Machine-learning estimates, not calculations

Q: What does ML-predicted r2SCAN+rVV10 give for the B(10-11)/Bi2Te2Se(0001) interface?
A: The work of separation is 1.49 J/m2.

Task: estimate the ML-predicted r2SCAN+rVV10 result for the YZn(110)/Pt(111) interface.
Answer: work of separation 4.62 J/m2

Task: estimate the ML-predicted r2SCAN+rVV10 result for the ScRh3(100)/BeTe(110) interface (remark: this method failed a lab check: work of separation).
Answer: work of separation 2.74 J/m2

Q: What does ML-predicted r2SCAN+rVV10 give for P6/mmm CoSn(10-10) on P63/mmc PdTe(0001)?
A: The work of separation is 2.76 J/m2.

Task: estimate the ML-predicted r2SCAN+rVV10 result for Pm-3m SrTiO3(100) on P-4m2 CdZnTe2(001) [zincblende (100)].
Answer: work of separation 0.66 J/m2

Q: What does ML-predicted r2SCAN+rVV10 give for the SrO2(001)/Li2CeP2(0001) interface?
A: The work of separation is 0.67 J/m2.

Q: What does ML-predicted r2SCAN+rVV10 give for the Zr5Si3(10-10)/CaTiO3(100) interface (remark: this method failed a lab check: work of separation)?
A: The work of separation is 2.44 J/m2.

Task: estimate the ML-predicted r2SCAN+rVV10 result for the MoP(0001)/ScGe(010) interface.
Answer: work of separation 3.48 J/m2

Q: What does ML-predicted r2SCAN+rVV10 give for the Ca(111)/hexagonal C(0001) interface?
A: The work of separation is 0.9 J/m2.

Task: estimate the ML-predicted r2SCAN+rVV10 result for the LaRh2(110)/LuIr2(110) interface.
Answer: work of separation 4.68 J/m2

Q: What does ML-predicted r2SCAN+rVV10 give for Mo(110) deposited on rhombohedral perovskite-structured LaAlO3(11−20) (remark: this method failed a lab check: a work of adhesion's change between two substrates)?
A: The work of separation is 1.87 J/m2.

Task: estimate the ML-predicted r2SCAN+rVV10 result for the BiO2(100)/SrCu2O2(100) interface.
Answer: work of separation 1.25 J/m2

Task: estimate the ML-predicted r2SCAN+rVV10 result for P4/mbm Hf3Si2(110) on Immm Nb3B4(101).
Answer: work of separation 4.73 J/m2

Q: What does ML-predicted r2SCAN+rVV10 give for the TiGa3(101)/CoF2(101) interface (remark: this method failed a lab check: work of separation)?
A: The work of separation is 1.34 J/m2.

Task: estimate the ML-predicted r2SCAN+rVV10 result for Al(111) deposited on rock salt-structured VC(110) (remark: this method has passed no lab check, and failed one on pairs that react).
Answer: work of separation 3.64 J/m2

Task: estimate the ML-predicted r2SCAN+rVV10 result for the β-MoTe2(001)/TaRu(110) interface.
Answer: work of separation 1.74 J/m2

Task: estimate the ML-predicted r2SCAN+rVV10 result for the Li(110)/Ag(100) interface.
Answer: work of separation 2.01 J/m2

Task: estimate the ML-predicted r2SCAN+rVV10 result for the Ta(110)/KO(110) interface (remark: this method failed a lab check: work of separation).
Answer: work of separation 3.68 J/m2

Q: What does ML-predicted r2SCAN+rVV10 give for the LiPb(11-20)/Cs(110) interface?
A: The work of separation is 0.54 J/m2.

Q: What does ML-predicted r2SCAN+rVV10 give for the Ti3AlC2(0001)/YAg(100) interface?
A: The work of separation is 3 J/m2.

Q: What does ML-predicted r2SCAN+rVV10 give for Fm-3m TiC(100) on Pm-3m YMg(100)?
A: The work of separation is 2.26 J/m2.

Q: What does ML-predicted r2SCAN+rVV10 give for the NdSe(100)/orthorhombic SrZrO3(101) interface (remark: this method failed a lab check: work of separation)?
A: The work of separation is 1.55 J/m2.

Q: What does ML-predicted r2SCAN+rVV10 give for the PaIr3(100)/SiGe(110) interface (remark: this method failed a lab check: work of separation)?
A: The work of separation is 4.85 J/m2.

Task: estimate the ML-predicted r2SCAN+rVV10 result for I4/m Ba2CaWO6(110) on I-4 ZnGa2Te4(001).
Answer: work of separation 1.14 J/m2

Task: estimate the ML-predicted r2SCAN+rVV10 result for P-6m2 WN(0001) on I4/mmm Na2HgO2(001) (remark: this method failed a lab check: work of separation).
Answer: work of separation 1.02 J/m2

Task: estimate the ML-predicted r2SCAN+rVV10 result for the Ag(111)/NbRu(101) interface.
Answer: work of separation 2.85 J/m2

Task: estimate the ML-predicted r2SCAN+rVV10 result for the SiO2(101) (P4_32_12)/LaOS(110) interface.
Answer: work of separation 1.92 J/m2

Q: What does ML-predicted r2SCAN+rVV10 give for the Xe(111)/MgTi2O5(110) interface?
A: The work of separation is 0.18 J/m2.

Q: What does ML-predicted r2SCAN+rVV10 give for the RhSi(100)/Mg3NF3(100) interface (remark: this method failed a lab check: work of separation)?
A: The work of separation is 1.02 J/m2.

Task: estimate the ML-predicted r2SCAN+rVV10 result for the Bi4Si3O12(110)/YAlO3(100) interface.
Answer: work of separation 1.4 J/m2

Q: What does ML-predicted r2SCAN+rVV10 give for the InSe(0001) (P6_3/mmc)/Ag2BaSnSe4(010) interface?
A: The work of separation is 0.22 J/m2.

Q: What does ML-predicted r2SCAN+rVV10 give for P63/mmc Ti(10-11) on Pm-3m TlCl(110) (remark: this method failed a lab check: work of separation)?
A: The work of separation is 1.82 J/m2.